This document contains no calculations or measurements, only machine-learned estimates of what each named method would give. Some random noise has been added.

Property: relaxed work of adhesion; system: the Os(0001)/corundum-type Al₂O₃(0001) junction incorporating 2.6e14 atoms/cm² of B (remark: not checked against measurements); surrogate r²SCAN value: about 1.3 J/m^2.
Surrogate r²SCAN film-substrate work of separation (including relaxation, with the impurity remaining on the surface where it is more stable) for the Sn(100)/W-terminated WC(0001) junction incorporating 9.7e14 atoms/cm² of O (remark: not checked against measurements): 0.2 J/m^2.
Result for a layer of Cr(110) on a substrate of LaScO₃(100) with C at an areal density of 12.0 nm^-2 sandwiched between them (remark: this method failed a lab check: a work of adhesion's change between two substrates), surrogate r2SCAN+rVV10 level, work of separation after relaxation: 1.0 J/m^2.
Within surrogate r2SCAN+rVV10, the film-substrate work of separation (including relaxation, with the impurity remaining on the surface where it is more stable) for Ag(001) bonded to PtCoO₂(011̄2) with 9.3e14 atoms/cm² of Si in between (remark: this method has passed no lab check, and failed one on pairs that react) comes to 1.9 J/m^2.
The entry for the TiN(001)/Si₂N₂O(110) interface with 10.3 C atoms per square nanometre (remark: not checked against measurements) records the surrogate r²SCAN relaxed work of separation as 0.04 J/m^2.
The table lists the surrogate r2SCAN+rVV10 work of separation (relaxed separated slabs minus the joined interface, per unit area, with the impurity on its preferred side) for Ru(0001) on SrF₂(110) with 8.5 atoms/nm² of Si where the two meet (remark: this method failed a lab check: a work of adhesion's change between two substrates) as about 0.79 J/m^2.
Entry for MoO₂(1̄01) coated with Sn(100), with 10.2 Mn atoms per square nanometre at the boundary (remark: not checked against measurements): surrogate r²SCAN relaxed adhesion energy (work per area to split the interface, minimized over which surface keeps the impurity) = 0.89 J/m^2.
